Q: What does ML-r2SCAN+rVV10 with HSE06 band edges give for the tetragonal TaAs (101)/hexagonal CrSi2 (10-10) interface (remark: this method failed a lab check)?
A: The Schottky barrier height for electrons is 1.0 eV.

Q: What does ML-r2SCAN+rVV10 with HSE06 band edges give for the tetragonal VNi3 (001)/cubic SrO (100) interface (remark: this method failed a lab check)?
A: The Schottky barrier height for electrons is 0.6 eV.

Task: estimate the ML-r2SCAN+rVV10 with HSE06 band edges result for the cubic Ir (100)/SiC (100) [F-43m] interface (remark: this method failed a lab check).
Answer: Schottky barrier height for electrons 0.8 eV

Task: estimate the ML-r2SCAN+rVV10 with HSE06 band edges result for the face-centered cubic Pb (111)/tetragonal AgAlS2 (101) interface (remark: this method failed a lab check).
Answer: Schottky barrier height for electrons 1.5 eV